# Machine-learning estimates

BaHo2Sb2O in P4/mmm by ML-r2SCAN+rVV10 => light transmittance τv of a 10 nm layer 47.2 %
Sr5Tl3 in I4/mcm by ML-DFT-r2SCAN => light transmittance τv of a 10 nm layer 38.7 %
BaCu2Au3 in P6/mmm by ML-DFT-r2SCAN => light transmittance τv of a 10 nm layer 45.0 %
Al6Au2Mg in I4/mmm by ML-DFT-r2SCAN => light transmittance τv of a 10 nm layer 21.3 %
YCoB in P4/mmm by ML-DFT-r2SCAN => light transmittance τv of a 10 nm layer 34.3 %
Sr3RuC4 in C2/m by ML-DFT-r2SCAN => light transmittance τv of a 10 nm layer 41.5 %
Y16CuSi12Ag7 in C2/m by ML-DFT-r2SCAN => light transmittance τv of a 10 nm layer 29.4 %
ThNi2Si2 in P4/nmm by ML-DFT-r2SCAN => light transmittance τv of a 10 nm layer 26.8 %
NiIrCuGe in P-3m1 by ML-DFT-r2SCAN => light transmittance τv of a 10 nm layer 28.3 %
MgIr2Sn2 in P-3m1 by ML-DFT-r2SCAN => light transmittance τv of a 10 nm layer 35.0 %
Mg4Pt3As in R-3m by ML-DFT-r2SCAN => light transmittance τv of a 10 nm layer 25.9 %
Sr2Ca3Cu6Ge6 in P-6m2 by ML-DFT-r2SCAN => light transmittance τv of a 10 nm layer 39.8 %
Ba2PtGa3 in Pmm2 by ML-DFT-r2SCAN => light transmittance τv of a 10 nm layer 44.6 %
Ba2La2Si4Pd7Pt in P4/nmm by ML-DFT-r2SCAN => light transmittance τv of a 10 nm layer 38.0 %
NbHf2C3 in Immm by ML-DFT-r2SCAN => light transmittance τv of a 10 nm layer 40.8 %
Ti3Co4Sn8 in Pm-3m by ML-DFT-r2SCAN => light transmittance τv of a 10 nm layer 20.2 %